{"compound": "Hg3V2O7", "space_group": "I4/mmm, No. 139", "method": "ML-HSE", "estimated energy gap [eV]": 1.5}
{"compound": "β-Al0.5In0.5GaO3/β-Al1.5In0.5O3 on β-Al1.25Ga0.75O3(010)", "method": "an ML model of a dielectric-dependent hybrid + SOC", "remark": "this method failed a lab check", "band offset CBM(β-Al1.5In0.5O3) − CBM(β-Al0.5In0.5GaO3) [eV]": 1.0}
{"compound": "Ca2GeO4(010) covered by KF(100)", "method": "ML-r2SCAN+rVV10 with HSE06 band edges", "band offset VBM(KF) − VBM(Ca2GeO4) [eV]": -2.1}
{"compound": "a-Si0.7Hf0.3O1.71N0.19 on top of AlGaAs2", "method": "ML-r2SCAN with hybrid band edges", "remark": "a learned potential made the glass; this method failed a lab check", "ΔEc (barrier for electrons) [eV]": 2.2}
{"compound": "K2Al2P3O10·2H2O", "space_group": "Fdd2, No. 43", "method": "ML-r²SCAN", "hole effective mass [m₀]": 19}
{"compound": "(010)-oriented TaNb12N surface", "space_group": "Pbcm, No. 57", "method": "ML-r²SCAN", "surface energy per unit area [J/m²]": 2.4}
{"compound": "NiMn2S4", "space_group": "Fd-3m, No. 227", "system": "neutral Mn vacancy (VMn), Mn-rich", "method": "ML-r²SCAN", "E_f [eV]": 3.5}
{"compound": "amorphous Hf-W-Si-O (cation ratio Hf:W:Si = 70:19:11)", "method": "ML-r2SCAN with HSE06's shift", "remark": "a learned potential made the glass; this method failed a lab check", "estimated Tauc-plot optical bandgap [eV]": 4.3}
{"compound": "BaF2", "space_group": "Fm-3m, No. 225", "system": "La on the Ba site (LaBa)", "method": "ML-r2SCAN with HSE06 band edges", "remark": "further charges may be stable", "donor level (0/+) above Ev [eV]": 8.0}
{"compound": "Cs3RbTl2Br6", "space_group": "C2/m, No. 12", "method": "ML-r2SCAN+rVV10", "hole effective mass [m₀]": 6}
{"compound": "BaSrAlNbO6", "space_group": "F-43m", "method": "ML-r²SCAN", "hole effective mass [m₀]": 1.8}
{"compound": "amorphous Te32Si19Sb8Se41", "method": "an ML model of a learned potential", "mass density (ρ) [g/cm³]": 4.2}
{"compound": "Hf3Zn", "space_group": "Pm-3m, No. 221", "method": "ML-GGA-PBEsol", "shear modulus μ [GPa]": 57}
{"compound": "CsSbI4", "space_group": "C2/c", "method": "ML-HSE", "estimated energy gap [eV]": 2.7}
{"compound": "a-HfO2/Tl3Ga interface", "method": "ML-r²SCAN", "remark": "a learned potential made the glass; this method failed a lab check", "effective work function [eV]": 3.8}
{"compound": "NbSe2/single-layer MoSi2N4", "method": "ML-r2SCAN+rVV10", "unrelaxed separation energy per unit area [J/m²]": 0.3}